monoclinic Y5CaAs6 (#12) / ML-r2SCAN+rVV10 / intraband plasma frequency: 2.8 eV
Fe6Ni5Ag (Cmmm) / ML-r²SCAN / intraband plasma frequency: 6.3 eV
orthorhombic Ga9Au2In3 (#71) / ML-r²SCAN / intraband plasma frequency: 6.1 eV
tetragonal GaCu6Sb (#123) / ML-r²SCAN / intraband plasma frequency: 7.2 eV